Machine-learning estimates, not calculations

surrogate r²SCAN+rVV10 gives LaNi2(110) on top of V8N(100) an ideal work of separation of 3.69 J/m2.